# Predictions of a model fitted to DFT for known or invented materials (not first-principles results)

Q: What does ML-r²SCAN give for tetragonal Ac₂FLaO₄ (P4/mmm, tetragonal)?
A: The splitting of the top two valence bands is 0.107 eV.